Estimates, from a fitted model

For each compound: ML-estimated static permittivity; ML-estimated modulus of compression [GPa]; ML-estimated Debye temperature [kelvin]; ML-estimated formation enthalpy [eV/atom]; ML-estimated thermal conductivity [W/(m K)]
Ba6Si6Zn5O23 9.1, 90, 389, -3.01, 2.3
CuFe0.94Mn0.06O2 16.2, 150, 420, -1.34, 6.2
MoFe2O6 29.0, 170, 517, -1.78, 6.2
VPdLaO6 15.3, 120, 382, -2.26, 3.3
Cd5TlBr11 11.7, 20, 137, -1.05, 0.55
ZrBaSe3 57, 61, 223, -1.89, 0.79
Li2Nd2TiGe2O10 18.2, 120, 464, -2.85, 1.9
LaCa3Sb3O12 14.9, 150, 494, -2.63, 2.2
InBeBr5 5.6, 12, 133, -1.08, 0.8
Mo6Zn5Sr2I2O18 11.6, 110, 360, -2.06, 2.4
Li0.1Na1.9MnO3 10.4, 90, 509, -1.96, 2.6
TiBa4N4 21.4, 58, 238, -1.06, 1.4
Ca3CdO4 (Fm-3m) 13.0, 120, 531, -2.81, 7.3
InMn2O6Ta 19.6, 160, 427, -2.41, 3.5
ZnCrPb2F9 15.6, 66, 276, -2.61, 0.8
MnYPO 16.9, 90, 339, -2.19, 4.7
NiBa3N2O 28.3, 55, 220, -1.26, 1.3
DyTlCl4 11.9, 24, 151, -2.08, 0.63
Ca11C2O10 14.4, 90, 544, -2.75, 4.6
Se0.85S0.15 10.0, 14, 152, 0.01, 1.1
orthorhombic Ti0.97Si0.03O2 (Pbca) 56, 200, 669, -3.25, 5.1
Cs0.1K0.9NaZnO2 9.9, 57, 358, -1.66, 2.2
Cu2Nb2BaO8 33.9, 100, 397, -2.39, 2.1
Cd3In2Si3O12 10.6, 150, 457, -2.34, 3.7